melt-quenched amorphous Si0.89Al0.11O1.775N0.113
functional: ML-r2SCAN+rVV10
remark: a learned potential made the glass
mass per unit volume: 2.32 g/cm³

Ba3MnHf2O9 in P-3m1
functional: ML-r2SCAN+U
hole effective mass: 2.32 m_0

HgZnSe2 in Pna21, Li_Zn defect
functional: ML-r2SCAN+rVV10 with HSE06 band edges
remark: further charges may be stable
acceptor level (0/1−) above E_v: 0.03 eV

Co3Ga4 in P4/mmm, (2 0 1) face
functional: ML-DFT (r2SCAN)
surface energy σ: 1.55 J/m²

Fe(110) on top of CoSi2(111)
functional: ML-r2SCAN+rVV10
remark: this method failed a lab check
separation work: 4.17 J/m²

Co(0001) contact to 1L-Sb2Te3
functional: ML-r2SCAN+rVV10 with HSE06 band edges
remark: this method failed a lab check
electron Schottky barrier: -0.35 eV

CsZn4P3 in R-3m
functional: ML-DFT (r2SCAN)
bulk modulus: 54 GPa

Y5Hf3N8 in R-3m, neutral N vacancy, N-rich
functional: ML-r2SCAN+rVV10
formation enthalpy: 4.46 eV

Cs3Y2ScSe3S3 in Cm, Cs–Se antisite pair, charge: 0
functional: ML-r2SCAN+rVV10
formation energy of a close antisite pair: 5.28 eV

BaHf5O11 in P21/c
functional: ML-DFT (r2SCAN)
r2SCAN electronic dielectric constant: 4.12

Se in R-3m, isolated Hf impurity
functional: ML-r2SCAN+rVV10
solution energy relative to the elemental solute: -3.04 eV

CuBi2Ta2O9 in Cmc21, copper diffusion via vacancies, ion charge: 2, path: the easiest
functional: ML-r2SCAN on a learned potential's paths
migration barrier: 1.96 eV

melt-quenched amorphous Al6Si3Se91
functional: ML-r2SCAN with HSE06's shift
remark: a learned potential made the glass; this method failed a lab check
predicted Tauc optical gap: 1.46 eV

crystalline WZrC2/a-HfO2
functional: ML-DFT (r2SCAN)
remark: a learned potential made the glass
work per unit area to separate the interface without relaxation: 1.85 J/m²

Rb2NiF6 in Fm-3m
functional: ML-r2SCAN+U and HSE06
total (electronic + ionic) dielectric constant: 4.27

RbNiCl3 in P63cm
functional: ML-r2SCAN+U
bulk modulus: 19.4 GPa